amorphous hafnium aluminum zirconium oxide (Al/(Hf+Al+Zr) = 0.21, Zr/(Hf+Al+Zr) = 0.04)
functional: ML-r²SCAN
remark: a learned potential made the glass
total dielectric constant (electronic + ionic): 17.4

amorphous zinc magnesium hafnium indium oxide (Mg/(Zn+Mg+Hf+In) = 0.23, Hf/(Zn+Mg+Hf+In) = 0.14, In/(Zn+Mg+Hf+In) = 0.05)
functional: ML-r²SCAN
remark: a learned potential made the glass
total dielectric constant (electronic + ionic): 13.6